ML-r²SCAN gives glassy Ta-Si-Mg-O (cation ratio Ta:Si:Mg = 45:44:11) (remark: a learned potential made the glass) an energy of formation per atom of -2.94 eV/atom.

ML-r2SCAN+D3 predicts that amorphous Sb36Ga34Te24Se6 (remark: a learned potential made the glass) has an energy of formation per atom of -0.16 eV/atom.

ML-r²SCAN gives glassy Sc/Mg-doped SiO2 (14 cation % Sc and 8 cation % Mg) (remark: a learned potential made the glass) an energy of formation per atom of -3.00 eV/atom.

ML-r²SCAN predicts that glassy Ge-Al-Ti-Mg-O (cation ratio Ge:Al:Ti:Mg = 62:27:6:5) (remark: a learned potential made the glass) has an energy of formation per atom of -2.45 eV/atom.

ML-r2SCAN+D3 predicts that glassy germanium-silicon-arsenic-tellurium (14 at.% Ge, 63 at.% Si, 12 at.% As and 11 at.% Te) (remark: a learned potential made the glass) has an energy of formation per atom of -0.18 eV/atom.

ML-r²SCAN gives glassy Si-La-O (cation ratio Si:La = 68:32) (remark: a learned potential made the glass) an energy of formation per atom of -3.19 eV/atom.

ML-r²SCAN predicts that glassy Te29.9Ta4.7La1.8O41.9N21.6 (remark: a learned potential made the glass) has an energy of formation per atom of -1.28 eV/atom.

ML-r2SCAN+D3 gives amorphous Sb26S74 (remark: a learned potential made the glass) an energy of formation per atom of -0.07 eV/atom.